Estimates from a network trained on simulations for known or invented materials.

We ran ML-r2SCAN meta-GGA on the (001) surface plane of V3Mn2Ru (space group P4/mmm) and found that its surface energy is 2.6 J/m².
We ran ML-r²SCAN+rVV10 on Sr5Bi2Te2 (space group C2/m) and found that its electron effective mass is 0.3 electron masses.
When Lu3Zn2AsPO11 (space group Cmc21) is calculated with ML-r2SCAN meta-GGA, the electron effective mass is 1.9 electron masses.
We ran an ML model of a dielectric-dependent hybrid + SOC on SrSnO3/KTaxNb1−xO3 (x = 0.25) (substrate: PbTiO3(001)) (remark: this method failed a lab check) and found that its electron barrier from the first layer into the second is -1.0 eV.
We ran ML-r2SCAN meta-GGA on Y3Ru3Ga8 (space group Immm) and found that its formation energy is -0.6 eV per atom.
When MnPdSO6 (space group P-31c) is calculated with ML-r²SCAN+U and HSE06, the static dielectric constant is 12.
We ran ML-HSE06 hybrid DFT on the (001) surface plane of K2GeTeO6 (space group P21) (from the bulk band edges) and found that its ionization energy is 5.4 eV.
We ran ML-PBEsol + SOC on GaSnBi (space group R3m) and found that its phonon-limited resistivity at 300 K is 28 μΩ cm.